{"compound": "rhombohedral MgZrO3 (magnesium zirconium trioxide)", "space_group": "R3c", "method": "ML-DFT (r2SCAN)", "elastic shear modulus [GPa]": 91}
{"compound": "ZrW2(111)/Ru(10-11) junction, fit 4", "method": "ML-r²SCAN+rVV10", "remark": "this method failed a lab check", "ideal work of separation [J m⁻²]": 6.3}
{"compound": "Tl4ZnAg6Te2S4", "space_group": "C2/m", "method": "ML-DFT (r2SCAN)", "remark": "without LO-TO splitting", "top zone-centre optical mode [cm-1]": 290}
{"compound": "bilayer AlSiTe3", "method": "ML-r²SCAN+rVV10", "remark": "this method failed a lab check", "W_sep [J m⁻²]": 0.25}
{"compound": "Fm-3m KBr(100) on Imma NiFe2O4(100) [spinel (110)]", "method": "ML-r²SCAN+rVV10 with HSE06 band edges", "hole barrier from the film into the substrate [eV]": -1.0}
{"compound": "film of WS2(0001) on CaBr2(100), fit 3", "method": "ML-r²SCAN+rVV10 with HSE06 band edges", "hole barrier from the film into the substrate [eV]": 2.9}
{"compound": "cubic Fe6 Ir1 Se8 Te1", "space_group": "P-43m", "method": "ML-hybrid DFT (HSE06)", "estimated bandgap energy [eV]": 0.9}
{"compound": "largely disordered NiPt–a-ZrO2 interface", "method": "ML-DFT (r2SCAN)", "remark": "a learned potential made the glass", "work per unit area to separate the interface without relaxation [J m⁻²]": 1.7}